# Machine-learning estimates (not simulated directly)

With ML-r²SCAN, we obtain for a ZrN contact to GaSb(001) a specific interfacial energy of 1.34 J m-2.
Calculations on a NbCr2 contact to O-terminated diamond(111) with ML-r²SCAN yield a specific interfacial energy of -4.70 J m-2.
Calculations on a MgAg contact to O-terminated diamond(110) with ML-r²SCAN yield a specific interfacial energy of -1.02 J m-2.
With ML-r²SCAN, we obtain for a NiB contact to ZnSe(001) a specific interfacial energy of 1.29 J m-2.
Calculations on an ErGa3 contact to ZnTe(110) with ML-r²SCAN yield a specific interfacial energy of 0.23 J m-2.
With ML-r²SCAN, we obtain for an AuSn contact to AlP(001) a specific interfacial energy of 0.81 J m-2.
With ML-r²SCAN, we obtain for an YB2 contact to O-terminated diamond(001) a specific interfacial energy of -4.84 J m-2.
Calculations on a CrP2 contact to c-BN(110) with ML-r²SCAN yield a specific interfacial energy of 3.89 J m-2.
Calculations on VPt on AlAs(001) with ML-r²SCAN yield a specific interfacial energy of 0.81 J m-2.
Calculations on a LaPt5 contact to Si(110), with segregated As with ML-r²SCAN yield a specific interfacial energy of -0.56 J m-2.
Calculations on an YSi contact to diamond(001) with ML-r²SCAN yield a specific interfacial energy of 3.69 J m-2.
With ML-r²SCAN, we obtain for a Ta2AlC contact to c-BN(001) a specific interfacial energy of 3.12 J m-2.
Calculations on a Tl contact to AlGaAs2(001) with ML-r²SCAN yield a specific interfacial energy of 0.73 J m-2.
Calculations on a RhSn contact to Si(111) with ML-r²SCAN yield a specific interfacial energy of 0.02 J m-2.
With ML-r²SCAN, we obtain for a Ru2Si contact to Cd2SeTe(001) a specific interfacial energy of 1.29 J m-2.
Calculations on NiAs on 3C-SiC(110) with ML-r²SCAN yield a specific interfacial energy of 2.04 J m-2.
With ML-r²SCAN, we obtain for a ZrNi contact to Si(111), with segregated B a specific interfacial energy of -0.28 J m-2.
Calculations on a TaSn2 contact to CdZnTe2(110) with ML-r²SCAN yield a specific interfacial energy of 0.84 J m-2.
Calculations on an YAu contact to InGaP2(110) with ML-r²SCAN yield a specific interfacial energy of -0.62 J m-2.
With ML-r²SCAN, we obtain for Mo on GaSb(110) a specific interfacial energy of 1.19 J m-2.
Calculations on a CrP2 contact to 4H-SiC(000-1) with ML-r²SCAN yield a specific interfacial energy of 1.76 J m-2.
With ML-r²SCAN, we obtain for VSi2 on BP(110) a specific interfacial energy of 2.20 J m-2.
With ML-r²SCAN, we obtain for a C49-TiSi2 contact to AlGaN2(10-10) a specific interfacial energy of 1.02 J m-2.
Calculations on Y3Si5 on 3C-SiC(001) with ML-r²SCAN yield a specific interfacial energy of 1.87 J m-2.
With ML-r²SCAN, we obtain for a TiAl3 contact to InP(110) a specific interfacial energy of 0.88 J m-2.
Calculations on an Au contact to Ga2AsP(110) with ML-r²SCAN yield a specific interfacial energy of 0.64 J m-2.
Calculations on a VPd2 contact to BeTe(001) with ML-r²SCAN yield a specific interfacial energy of 0.72 J m-2.
With ML-r²SCAN, we obtain for a Ni3Ge contact to BP(001) a specific interfacial energy of 1.16 J m-2.
Calculations on CrCo2Ga on O-terminated diamond(001) with ML-r²SCAN yield a specific interfacial energy of -1.60 J m-2.
With ML-r²SCAN, we obtain for an IrO2 contact to AlGaAs2(001) a specific interfacial energy of -4.16 J m-2.
Calculations on a BaSi contact to ZnO(0001) with ML-r²SCAN yield a specific interfacial energy of -2.24 J m-2.
With ML-r²SCAN, we obtain for TaB on InAlP2(110) a specific interfacial energy of 1.78 J m-2.